Learned estimates of DFT results

We ran ML-r2SCAN+U on V4FeNaO12 in C2, monoclinic (remark: without LO-TO splitting) and found that its ω_max(Γ) is 1015 1/cm.
When amorphous SiO2/HfO2 with a mixed-oxide dipole layer (50% Mg, 50% Po, 3.6×10¹⁴ cations/cm²) is calculated with ML-DFT-r2SCAN (remark: a learned potential made the glass; this method failed a lab check; the HfO2 is largely crystalline), the Vt shift is -0.69 V.
When AlZnIr3Cu in R-3m, rhombohedral is calculated with ML-DFT-r2SCAN, the bare plasma frequency ωpl is 7.0 eV.
When C8H4N8Tl2 in C2/c is calculated with ML-r2SCAN+rVV10, the me* is 4 m₀.
We ran ML-r2SCAN+rVV10 on BL Pd2SbSe2 (remark: this method failed a lab check) and found that its work of adhesion (Wad) is 0.57 J/m^2.
We ran ML-DFT-r2SCAN on Ga6Mn2P(10-17) surface in R-3m, rhombohedral and found that its surface energy σ is 0.8 J/m^2.
When the α-Ta(110)/tetragonal Sr2TiO4(001) interface is calculated with ML-r2SCAN+rVV10 with HSE06 band edges (remark: this method failed a lab check), the φBn is -0.2 eV.
We ran ML-DFT-r2SCAN on C5H11NO(100) surface in Fdd2, orthorhombic (from the bulk band edges) and found that its ionization potential is 5.5 eV.
When CsHBrCl in Ima2, orthorhombic is calculated with ML-DFT-HSE06, the estimated band gap Eg is 5.9 eV.
When a pair of Ge_Sn and Sn_Ge antisite defects in ordered Sn0.6Ge0.4 in I-4, tetragonal (charge: 0) is calculated with ML-DFT-r2SCAN, the E_f (close antisite pair) is -0.1 eV.
When Hf8Y3PO24 in P1, triclinic is calculated with ML-DFT-HSE06, the formation energy per atom is -3.3 eV atom⁻¹.
When amorphous Ge0.6Zr0.4O2 on top of ML MoS2 is calculated with ML-r2SCAN with hybrid band edges (remark: a learned potential made the glass; this method failed a lab check), the conduction band discontinuity ΔEc (positive if higher in Ge0.6Zr0.4O2) is 1.3 eV.